Learned estimates of DFT results for materials that may not exist (not simulated directly)

With ML-r2SCAN meta-GGA, we obtain for Ru7MgSc2 in P-4m2, no. 115 a reflectance (450 nm) of 62.1 %.
Calculations on Ga4RuNi3Zr2 in P-4m2, no. 115 with ML-r2SCAN meta-GGA yield a reflectance (450 nm) of 48.5 %.
Calculations on YCu4Mg5 in P4/mmm, no. 123 with ML-r2SCAN meta-GGA yield a reflectance (450 nm) of 71.3 %.
Calculations on La3Cu2Ga4 in C2/m with ML-r2SCAN meta-GGA yield a reflectance (450 nm) of 49.5 %.
Calculations on Nb2CB2 in P4/mnc, no. 128 with ML-r2SCAN meta-GGA yield a reflectance (450 nm) of 51.3 %.
With ML-r2SCAN meta-GGA, we obtain for ZnMnCa in P4/nmm, no. 129 a reflectance (450 nm) of 51.2 %.
Calculations on RhPd4Pt in P-3, no. 147 with ML-r2SCAN meta-GGA yield a reflectance (450 nm) of 69.3 %.
With ML-r2SCAN meta-GGA, we obtain for C2Hf2Sn in P4/mbm, no. 127 a reflectance (450 nm) of 44.6 %.
With ML-r2SCAN meta-GGA, we obtain for SnInRh3 in Pmmn, no. 59 a reflectance (450 nm) of 49.2 %.
Calculations on Tl5SeS5 in C2/m, no. 12 with ML-r2SCAN meta-GGA yield a reflectance (450 nm) of 36.5 %.
Calculations on In3Y2Ca in P4/mmm, no. 123 with ML-r2SCAN meta-GGA yield a reflectance (450 nm) of 60.3 %.
Calculations on CuPt3Au2Ge4 in P-4m2, no. 115 with ML-r2SCAN meta-GGA yield a reflectance (450 nm) of 54.1 %.
With ML-r2SCAN+rVV10, we obtain for PrLi4Se2S in Imma, no. 74 a reflectance (450 nm) of 13.9 %.
Calculations on Fe2YSc in P4/mmm, no. 123 with ML-r2SCAN meta-GGA yield a reflectance (450 nm) of 44.6 %.
Calculations on Ba2Y6Bi21Te4Pt3 in C222 with ML-r2SCAN+rVV10 yield a reflectance (450 nm) of 54.0 %.
With ML-r2SCAN meta-GGA, we obtain for ordered Ge0.75Sn0.25Ga3 in P4/mmm, no. 123 a reflectance (450 nm) of 88.2 %.